NaP [P212121], Se replacing P (Se_P) by ML-HSE (remark: further charges may be stable) → (+/0) donor level above the valence band 0.75 eV
Sr0.5Ca0.5HfO3/Ba0.5Ca0.5Hf0.75Ti0.25O3 interface (substrate: PrScO3(001)) by an ML model of a dielectric-dependent hybrid with spin–orbit coupling (remark: this method failed a lab check) → barrier height for electrons going from Sr0.5Ca0.5HfO3 to Ba0.5Ca0.5Hf0.75Ti0.25O3 -1.62 eV
NiP2 [C2/m], Ge replacing P (Ge_P) by ML-r2SCAN with HSE06 band edges (remark: further charges may be stable) → (+/0) donor level above the valence band 0.15 eV
RbLi2YTiO5 [I41/a], at 300 K by ML-r²SCAN → monoisotopic lattice thermal conductivity 3.8 W/mK
In0.125Al0.4375Ga0.4375As/Al0.75Ga0.25As on GaAs(001) by ML-HSE06 with spin–orbit coupling (remark: this method failed a lab check) → barrier height for holes going from In0.125Al0.4375Ga0.4375As to Al0.75Ga0.25As 0.24 eV
(131) ordered Y6Al0.5Ga0.5Ag5 surface [Cmmm] by ML-r²SCAN → electron work function 3.42 eV
Ti (0001)/Ti-terminated 211 MAX-type Ti2SnC (0001) interface by ML-r2SCAN+rVV10 (remark: this method failed a lab check) → ideal work of separation 4.37 J m-2
ordered Ba0.25Sr0.25Ca0.5Se [I4mm] by ML-r2SCAN+rVV10 (remark: without LO-TO splitting) → top zone-centre optical mode 213 cm⁻¹
Ru3NiIn4 [P4/mmm] by ML-r²SCAN → shear modulus μ 78 GPa
K2Ta5O9 [P4/mmm] by ML-r²SCAN → shear modulus μ 130 GPa
(01-12) Ca2C surface [P-3m1] by ML-r²SCAN → surface energy γ 0.54 J m-2
a-Si–Ti–O–N (29.3 at.% Si, 7.8 at.% Ti, 40.3 at.% O and 22.6 at.% N) by ML-r²SCAN (remark: a learned potential made the glass) → formation energy -2.18 eV/atom
a-Ba–Ge–B–P–O (22 at.% Ba, 9.4 at.% Ge, 4.9 at.% B, 4.5 at.% P and 59.3 at.% O) by ML-r2SCAN with HSE06's shift (remark: a learned potential made the glass; this method failed a lab check) → predicted Tauc gap 5.11 eV
Pd4IrAs [Pmc21] by ML-r²SCAN → predicted E_gap 0.00 eV
RaSr7Ta32O88 [P312], Ta interstitial (Ta_i) by ML-HSE (remark: further charges may be stable) → (+/0) donor level above the valence band 4.36 eV
Y2O3 [Ia-3], neutral O-site vacancy (V_O), O-rich by ML-r²SCAN → formation enthalpy 7.07 eV